# Machine-learning estimates for real and hypothetical materials

When an a-La0.6Lu0.4O1.5/monolayer WSe2 gate stack is calculated with ML-r2SCAN with hybrid band edges (remark: a learned potential made the glass; this method failed a lab check), the electron injection barrier is 3.0 eV.
We ran ML-r2SCAN on Cu in Ti at 600 K and found that its GB segregation free energy is -0.4 eV.
We ran ML-r2SCAN on Co–Al amorphous alloy (76 at.% Co and 24 at.% Al) (remark: a learned potential made the glass; the modulus is about 15% above a fully relaxed glass's) and found that its Young's modulus (Y) is 155 GPa.
We ran ML-HSE06 on Se on In's site in In8Se7Te [F-43m] (remark: further charges may be stable) and found that its charge-state transition level (0/+) referenced to the VBM is 0.2 eV.
We ran ML-r2SCAN+rVV10 on the Bi (0001)/Ta-ended TaB2 (0001) interface (remark: this method failed a lab check) and found that its work of interfacial separation per unit area is 1.8 J m⁻².
We ran ML-r2SCAN on a film of crystalline Zr3MoAl4 on a-HfSiO4 (remark: a learned potential made the glass; this method failed a lab check) and found that its effective gate work function φm,eff is 4.0 eV.
We ran ML-r2SCAN+rVV10 on amorphous Si67Zn16Na10Mo7 oxide (remark: a learned potential made the glass) and found that its formation energy E_f is -2.7 eV per atom.
When SiO2/HfO2 (amorphous, oxide dipole layer with Ce/Lu = 50/50) is calculated with ML-r2SCAN (remark: a learned potential made the glass; this method failed a lab check; the HfO2 is largely crystalline), the shift in threshold voltage is -0.37 V.
When Hf2TiBi [I4/mcm] is calculated with ML-r2SCAN, the incompressibility is 103 GPa.
We ran ML-r2SCAN+rVV10 with HSE06 band edges on Cu3Al (100) on a hexagonal Si3N4 (11-20) substrate, fit 3 (remark: this method failed a lab check) and found that its electron injection barrier is 3.7 eV.
We ran ML-r2SCAN on the interface between HfC and AlP (110) and found that its interfacial energy per unit area (γ_int) is 1.1 J m⁻².
When Cu2GeSeS2 [Cmc2_1] is calculated with ML-r2SCAN, the average lattice thermal conductivity κL at room temperature without isotope scattering (Boltzmann transport equation, r2SCAN) is 5 W/m-K.
When Hf3ZrN4 [I4/mmm] is calculated with ML-r2SCAN, the estimated energy gap is 0.0 eV.
We ran ML-r2SCAN on a neutral vacant barium site in BaLa2MnSe5 [I4/mcm] (Ba-rich regime) and found that its E_form is 6.5 eV.
When ScNi2 on Si(001) is calculated with ML-r2SCAN with HSE06 band edges (remark: this method failed a lab check), the electron injection barrier is 0.3 eV.
We ran ML-HSE06 on Fe2SbF6 [P-1] and found that its estimated energy gap is 2.0 eV.